ML estimates (not calculations):

Formula  Space group  Method  Shear modulus G [GPa]
GaKPo₂  No. 140  ML-r2SCAN+rVV10  13
YGaAs₂O₆  No. 148  ML-r2SCAN  39
Au₃Ir₅Ga₂Zn₆  No. 69  ML-r2SCAN  61
Sc4SiS3  Cm  ML-r2SCAN  62
Al₃PdSr  No. 107  ML-r2SCAN  37
Cr₄Cu₈Si₇O₂₄  No. 10  ML-r2SCAN+U  51
TlTaHf₂N  No. 8  ML-r2SCAN  76
Co₄YLaP₄  No. 123  ML-r2SCAN  84
CaMgAu4O8  P41  ML-r2SCAN+U  38
beryllium fluoride (BeF₂)  No. 63  ML-r2SCAN+rVV10  22
SnIn₂ZnP₄  No. 111  ML-r2SCAN  39
Ca4AsCl5  Cmmm  ML-r2SCAN  18
MgPd₃Y₂Si₄  No. 187  ML-r2SCAN  51
Au₃Ru₃Mg₅  No. 71  ML-PBEsol  52
MoAgO₃  No. 221  ML-r2SCAN  93
FePtHf₆  No. 200  ML-r2SCAN  44